Estimates for ideal, clean interfaces

formula	method	remark	work of separation [J/m²]
film of ThN (100) on 1T'-MoTe2 (001)	surrogate r²SCAN+rVV10	-	1.37
Fm-3m Rh2P(111) on Pnma ZrPtGe(001)	surrogate r²SCAN+rVV10	-	3.71
film of Cu (110) on Ca2Ge (001)	surrogate r²SCAN+rVV10	this method failed a lab check: work of separation	1.84
film of In6WO12 (0001) on BaMg2Sb2 (0001)	surrogate r²SCAN+rVV10	-	1
film of Ca (110) on CuGaS2 (101)	surrogate r²SCAN+rVV10	this method failed a lab check: work of separation	2.23
TiN (001) deposited on V-terminated V3Si (111)	surrogate r²SCAN+rVV10	this method has passed no lab check, and failed one on pairs that react	2.99
film of Ag (111) on ZnAs (100)	surrogate r²SCAN+rVV10	this method failed a lab check: work of separation	1.15
film of B13C2 (01-12) on PdSi (011)	surrogate r²SCAN+rVV10	-	3.04